Estimated by a model fitted to DFT

We ran estimated DFT-HSE06 on the (Sn_Si–Re_Si) defect complex in α-quartz SiO2 (remark: shallow levels aren't counted) and found that its donor level (+1/0) above Ev is 4.16 eV.
When the (Fe_i–V_O) defect complex in α-Al2O3 (R-3c, no. 167) is calculated with ML-DFT-HSE06 (remark: shallow levels aren't counted), the double donor level (+2/+1) above Ev is 3.7 eV.
When Re on Ga's site next to interstitial Li in β-Ga2O3 (C2/m) is calculated with ML-estimated DFT-HSE06 (remark: shallow levels aren't counted), the transition level (+4/+3) above Ev is 1.18 eV.